A tin-on-hafnium substitution in Hf3ThSe2N4 (space group P222) (in the growth that favours it most) was studied in ML-r2SCAN with HSE06 band edges (remark: further charges may be stable), where its formation energy with Fermi level in mid gap equals 1.71 eV.
Within ML-DFT-r2SCAN, the aluminum–ruthenium anti-site defect pair in Mg2Ru3Al9 (space group Cmcm) (charge: 0) is found to have an energy to exchange two nearby atoms of 1.52 eV.
the AlAsP (P content 6.25%)/In0.125Al0.625Ga0.25As interface, (001) orientation, at the in-plane lattice constant of GaSb was studied in ML-HSE06 + SOC (remark: this method failed a lab check), where its hole barrier from the first layer into the second equals -0.17 eV.
Sr4Mn3HfO12 (space group R-3m) was studied in ML-r2SCAN+U (remark: without LO-TO splitting), where its highest zone-center phonon frequency equals 831 cm⁻¹.
amorphous Hf43W33Ge19Ti5 oxide was studied in ML-r2SCAN with HSE06's shift (remark: a learned potential made the glass; this method failed a lab check), where its predicted Tauc gap equals 4.25 eV.
the PbHf0.25Sn0.75O3/Sr0.5Pb0.5TiO3 interface, (001) orientation, at the in-plane lattice constant of KTaO3 was studied in an ML model of a dielectric-dependent hybrid + SOC (remark: this method failed a lab check), where its electron barrier from the first layer into the second equals -0.29 eV.
ordered Rb0.5Li0.5NaSe (space group P4mm) was studied in ML-r2SCAN+rVV10, where its hole mass equals 1.49 m_e.
La3BiO5(OH)3 (space group P21/m) was studied in ML-r2SCAN+U, where its mean electron effective mass equals 2.03 electron masses.
Within ML-r2SCAN+rVV10, 1L-WSi2N4 supported on Au(111) is found to have a unrelaxed work of separation of 0.49 J/m².
Within ML-DFT-r2SCAN, the (41-50) surface of Lu2Zn6Hf2O6Se7 (space group R-3) is found to have an ionization potential of 5.59 eV.
Within ML-DFT-r2SCAN, a (010) slab of ordered Ba0.8Ca1.2Hf3 (space group P-1) is found to have a surface energy of 0.44 J/m².
Within ML-DFT-r2SCAN, ScNi2Ga on c-BN(110) is found to have an interface energy of 2.95 J/m².